Surrogate-model predictions:

## HfSi2(101) covered by CuZn(110)
ML-r2SCAN+rVV10 results
remark: this method failed a lab check
interfacial work of separation: 2.51 J/m^2

## LiTaO3(11−20) covered by TiN(001)
ML-r2SCAN+rVV10 results
remark: this method failed a lab check
interfacial work of separation: 1.67 J/m^2

## N-terminated Ti3AlN(111) covered by Cu(111)
ML-r2SCAN+rVV10 results
remark: this method failed a lab check
interfacial work of separation: 3.08 J/m^2

## bixbyite-type In2O3(110) covered by Sc(0001)
ML-r2SCAN+rVV10 results
remark: this method failed a lab check
interfacial work of separation: 4.39 J/m^2

## TiAl(101) on BaO-ended BaSnO3(001) (cubic perovskite structure)
ML-r2SCAN+rVV10 results
remark: this method failed a lab check
interfacial work of separation: 1.01 J/m^2

## SnO(001) covered by Cr(110)
ML-r2SCAN+rVV10 results
remark: this method failed a lab check
interfacial work of separation: 1.60 J/m^2

## PtCoO2(01−12) covered by Ta(110)
ML-r2SCAN+rVV10 results
remark: this method failed a lab check
interfacial work of separation: 4.19 J/m^2

## Mo2N(101) covered by Zn(0001)
ML-r2SCAN+rVV10 results
remark: this method failed a lab check
interfacial work of separation: 2.22 J/m^2

## TaC(001) covered by Ni(111)
ML-r2SCAN+rVV10 results
remark: this method failed a lab check
interfacial work of separation: 3.42 J/m^2

## TeO2(100) covered by Tl(0001)
ML-r2SCAN+rVV10 results
remark: this method failed a lab check
interfacial work of separation: 0.39 J/m^2

## Ta2C(01−11) covered by Ni(001)
ML-r2SCAN+rVV10 results
remark: this method failed a lab check
interfacial work of separation: 4.52 J/m^2

## TaC(001) covered by Rh(111)
ML-r2SCAN+rVV10 results
remark: this method failed a lab check
interfacial work of separation: 3.87 J/m^2

## MoO3(100) covered by Pd(111)
ML-r2SCAN+rVV10 results
remark: this method failed a lab check
interfacial work of separation: 0.72 J/m^2

## MoO2(−101) covered by Zn(0001)
ML-r2SCAN+rVV10 results
remark: this method failed a lab check
interfacial work of separation: 0.62 J/m^2

## TaSi2(10−11) covered by Sc(0001)
ML-r2SCAN+rVV10 results
remark: this method failed a lab check
interfacial work of separation: 3.66 J/m^2

## AlPO4(10−12) covered by Re(0001)
ML-r2SCAN+rVV10 results
remark: this method failed a lab check
interfacial work of separation: 1.04 J/m^2

## rutile-type TiO2(101) covered by Cu(001)
ML-r2SCAN+rVV10 results
remark: this method failed a lab check
interfacial work of separation: 1.18 J/m^2

## ThO2(111) covered by Au(001)
ML-r2SCAN+rVV10 results
remark: this method failed a lab check
interfacial work of separation: 0.84 J/m^2

## Hf(0001) on HfSiO4(100) (zircon structure)
ML-r2SCAN+rVV10 results
remark: this method failed a lab check
interfacial work of separation: 1.71 J/m^2

## LiYF4(112) covered by Ru(0001)
ML-r2SCAN+rVV10 results
remark: this method failed a lab check
interfacial work of separation: 0.62 J/m^2

## ZnO(11−20) covered by Cr(110)
ML-r2SCAN+rVV10 results
remark: this method failed a lab check
interfacial work of separation: 2.37 J/m^2

## W2C(101) covered by Pt(001)
ML-r2SCAN+rVV10 results
remark: this method failed a lab check
interfacial work of separation: 4.72 J/m^2

## NaTaO3(010) covered by Y(0001)
ML-r2SCAN+rVV10 results
remark: this method failed a lab check
interfacial work of separation: 1.53 J/m^2

## CoAl(110) on MoN(10−10) (δ-MoN structure)
ML-r2SCAN+rVV10 results
remark: this method failed a lab check
interfacial work of separation: 2.87 J/m^2

## Ni2B(112) covered by Pd(001)
ML-r2SCAN+rVV10 results
remark: this method failed a lab check
interfacial work of separation: 4.01 J/m^2

## BiOCl(001) covered by Cu(001)
ML-r2SCAN+rVV10 results
remark: this method failed a lab check
interfacial work of separation: 0.49 J/m^2

## Si-terminated RuSi(111) covered by Tl(0001)
ML-r2SCAN+rVV10 results
remark: this method failed a lab check
interfacial work of separation: 1.47 J/m^2

## MgF2(101) covered by CuAu(101)
ML-r2SCAN+rVV10 results
remark: this method failed a lab check
interfacial work of separation: 0.48 J/m^2

## Re(0001) on Zr-ended CaZrO3(010) (orthorhombic perovskite structure)
ML-r2SCAN+rVV10 results
remark: this method failed a lab check
interfacial work of separation: 1.73 J/m^2

## TiN(001) on Zr-ended Zr2SnC(0001) (211 MAX structure)
ML-r2SCAN+rVV10 results
remark: this method failed a lab check
interfacial work of separation: 2.82 J/m^2

## rutile-type TiO2(110) covered by Ru(0001)
ML-r2SCAN+rVV10 results
remark: this method failed a lab check
interfacial work of separation: 1.53 J/m^2

## NaF(001) covered by Ca(001)
ML-r2SCAN+rVV10 results
remark: this method failed a lab check
interfacial work of separation: 0.27 J/m^2